Estimates only: a machine-learned model predicted what each named method would give, and no value below is a calculation or measurement. Some random noise has been added.

Note on the vacancy-dopant cluster BiIn2V in Ge (Fd-3m): full dissociation energy (cost of separating the cluster into a vacancy and individual dopants, all neutral) with ML-estimated HSE06 is 3.4 eV.
For interstitial vanadium adjacent to one Ag atom in an interstitial position in rock-salt MgO, the ML-estimated HSE06 association energy (energy released on pairing, with all species neutral) is about 2.5 eV.
Within the ML-estimated HSE06 approximation, the defect-defect binding energy for Be occupying one W site and a single F interstitial side by side in WSe2 (P63/mmc) (remark: all defects neutral) takes the value 1.6 eV.
When a substitutional Cu atom as a nearest neighbour of a single Hf atom replacing Ge in Ge (Fd-3m) is treated with ML-estimated HSE06, the neutral binding energy (referenced to the two isolated neutral defects, positive if pairing is favoured) is 1.1 eV.
What does ML-estimated HSE06 give for the attachment energy (one extra neutral interstitial joining a neutral cluster, positive if bound) of the dopant-decorated vacancy SeV in Ge with an extra Nb atom between lattice sites attached? 2.9 eV.
Modelling one Na atom in an interstitial position located at the SiGe(001)/Cr (bcc) boundary (remark: an idealized interface) with ML-estimated r2SCAN, one finds that the segregation energy (dopant energy at the best interface site minus that inside the semiconductor) is about -1.4 eV.
When Pt3Sn(111) deposited over H at 5.0 atoms per nm² on V-ended aluminium diboride-type VB2(0001) (remark: not checked against measurements) is treated with ML-estimated r2SCAN, the work of separation (relaxed separated slabs minus the joined interface, per unit area, with the impurity on its preferred side) is 3.1 J/m2.
ML-estimated r2SCAN relaxed work of separation (cost per unit area of detaching the film, with the impurity on the more favourable face) for a film of W(110) on CaF2(111) (fluorite structure) with 3.9e14 N atoms per square centimetre at the interface (remark: not checked against measurements): 0.3 J/m2.
With ML-estimated HSE06, the defect-pair binding energy (all species neutral, positive for attraction) for the Pd-on-Ga substitution in the first coordination shell of substitutional vanadium on the Ga site in wurtzite GaN is 1.69 eV.
When the Zr-on-Be substitution and the Be monovacancy on neighbouring sites in wurtzite BeO is treated with ML-estimated HSE06, the binding energy (drop in energy from two distant neutral defects to one neutral pair) is 7.8 eV.
